Estimated by a model fitted to DFT

CdTe (space group F-43m), migration of the Nb interstitial, zinc-blende, charge state +4 by surrogate HSE => migration barrier 1.56 eV
Y3Al5O12 (space group Ia-3d), migration of the Br interstitial, garnet, charge state -1 by ML-predicted r²SCAN => migration barrier 1.09 eV